Neural-network predictions for known or invented materials (not calculations):

formula; symmetry; method; refractive index n
Ta2YO5N; No. 4; ML-HSE06 hybrid DFT; 2.2
CoAlO3; No. 62; ML-r2SCANh, of the electrons alone, at long wavelengths; 2.3
Fe3K5O6; No. 122; ML-HSE06 hybrid DFT; 1.8
BaSrGd4O8; Pmc21; ML-r2SCAN meta-GGA; 2.0
SrRb4Po2F14; No. 148; ML-r2SCAN0, of the electrons alone, at long wavelengths; 1.47
Pb2TiSiO6; No. 160; ML-HSE06, of the electrons alone, at long wavelengths; 2.4
Y4SiO8; No. 12; ML-HSE06 hybrid DFT; 1.9
Cu8Li3Na21O16; No. 136; ML-HSE06 hybrid DFT; 1.7
H3OCdBr3; No. 62; ML-r2SCAN and r2SCAN+rVV10; 1.8
WScCa2O6; No. 12; ML-r2SCAN+U and HSE06; 2.1
PSbO5; No. 9; ML-r2SCANh, of the electrons alone, at long wavelengths; 1.7
Ag2Ta2ZrK2O9; No. 148; ML-r2SCANh, of the electrons alone, at long wavelengths; 2.0
RhGa2CuS5; No. 2; ML-HSE06 hybrid DFT; 2.7
MgIn2F8; C2/m; ML-HSE06 hybrid DFT; 1.48
Sr2SiS4; Ama2; ML-r2SCAN and r2SCAN+rVV10; 2.1
ScSbS3; R3m; ML-r2SCAN, of the electrons alone, at long wavelengths; 3.1
Bi3Ra4LiO12; No. 229; ML-HSE06 hybrid DFT; 2.1
ZrPb5Se4O15; No. 35; ML-HSE06 hybrid DFT; 2.1
CdLi2GeTe4; No. 31; ML-r2SCAN meta-GGA; 2.6
Pb9Cl2O8F16; No. 148; ML-HSE06, of the electrons alone, at long wavelengths; 1.7
Fe2Mn3O8; No. 12; ML-r2SCAN+U; 2.7
PdLi2Cl4; No. 64; ML-HSE06 hybrid DFT; 1.8
Mg3BeTe4; Pmn21; ML-r2SCAN and PBEsol+U; 2.4
AlCuP2Se6; No. 146; ML-r2SCAN and r2SCAN+rVV10; 2.8
Lu2O2S (lutetium oxysulfide); No. 5; ML-r2SCAN meta-GGA; 2.2
Li7KB8S16; No. 166; ML-r2SCAN, of the electrons alone, at long wavelengths; 1.9
Ni2Si3O8; No. 12; ML-HSE06 hybrid DFT; 1.8
TiZn3Te2F6; No. 5; ML-r2SCAN meta-GGA; 2.2
Ca5As2S2; No. 12; ML-r2SCAN meta-GGA; 2.4
C5H9N2O8La; No. 20; ML-r2SCAN and r2SCAN+rVV10; 1.59
PtSeS; No. 160; ML-r2SCAN and r2SCAN+rVV10; 3.9
PdLuSb; No. 216; ML-r2SCAN meta-GGA; 4.1